All values below are estimates from a machine-learned model of what the named method would give, not calculations or measurements. Some random noise has been added.

The entry for a substitutional N atom at the junction of amorphous CaO and Si(001) (remark: an idealized interface; a learned potential made the glass) records the ML-predicted r2SCAN segregation energy (final minus initial energy as the dopant leaves the semiconductor interior for the best interface site) as -1.53 eV.
For the binding energy (separated minus paired, all defects neutral) of the nearest-neighbour pair of vanadium at a site normally held by Zn and a vacancy left by a missing Te atom in ZnTe (F-43m), ML-predicted HSE06 yields 0.7 eV.
According to ML-predicted r2SCAN, the relaxed work of separation for the In(101)/Ta-ended Ta2N(0001) (ε-Fe2N structure) boundary decorated with a sheet density of 2.5e14 O atoms per cm² (remark: not checked against measurements) equals 1.87 J/m2.
For C on a host lattice site at the junction of Be5Au and Si(001) (remark: an idealized interface), we find the ML-predicted r2SCAN segregation energy (energy change on moving the dopant from inside the semiconductor to its most stable interface site) to be about -0.3 eV.
Here the segregation energy (final minus initial energy as the dopant leaves the semiconductor interior for the best interface site) for one H atom in an interstitial position at the junction of YSi and SiGe(001) (remark: an idealized interface) is given by ML-predicted r2SCAN as about -1.4 eV.
ML-predicted HSE06 predicts the association energy (energy released on pairing, with all species neutral) for an extra Zn atom between lattice sites in the first coordination shell of Sb at a site normally held by Si in SiGe, ordered as zinc blende (the real alloy is random) to be 0.2 eV.
We report the ML-predicted r2SCAN+rVV10 separation energy per unit area (after relaxation, impurity kept on the side that minimizes the energy) for an interface holding Si at a coverage of 0.83 ML between Na(110) and B-ended ZrB2(0001) (aluminium diboride structure) (remark: this method has passed no lab check, and failed one on pairs that react) as 1.9 J/m2.
The ML-predicted r2SCAN value of the interfacial work of separation for the Ag(001)/HfSi(111) (FeB structure) junction incorporating Cl at 1.17 monolayer coverage (remark: not checked against measurements) is about 0.0 J/m2.
We report the ML-predicted r2SCAN segregation energy per atom (most stable interface position minus a position inside the semiconductor) for the Bi-on-Si substitution at the Sr/Si(111) interface (remark: an idealized interface) as about -1.25 eV.
ML-predicted r2SCAN puts the segregation energy (minimum dopant energy over interface sites minus its energy within the semiconductor) for an interstitial Cl atom in the interfacial region of amorphous TaYO4/Si(001) (remark: an idealized interface; a learned potential made the glass) at -4.84 eV.
According to ML-predicted HSE06, the defect-pair binding energy (all species neutral, positive for attraction) for SiGe (F-43m) with a single Ga atom replacing Si sitting right next to an extra F atom between lattice sites equals 0.7 eV.
The neutral-pair binding energy (positive when the pair is more stable than its separate neutral parts) obtained with ML-predicted HSE06 for the Sc interstitial directly beside S occupying one Ge site in SiGe, ordered as zinc blende (the real alloy is random) is about 1.7 eV.
Based on ML-predicted HSE06, the interstitial trapping energy (energy before capture minus energy after, neutral charge states throughout) for a vacant site bordered by two B in substitutional positions in germanium with interstitial vanadium attached is estimated at 4.9 eV.
According to ML-predicted r2SCAN, the work of separation for an interface holding 2/3 ML of F between TiAl(101) and La2SiO5(-101) (X1 oxyorthosilicate structure) (remark: not checked against measurements) equals about 0.4 J/m2.
For a layer of Co(0001) on a substrate of B-type pentoxide-type Ta2O5(100) with C impurities at 2.5e14 cm⁻² sandwiched between them (remark: this method failed a lab check: a work of adhesion's change between two substrates), ML-predicted r2SCAN+rVV10 gives the relaxed separation work as about 1.1 J/m2.
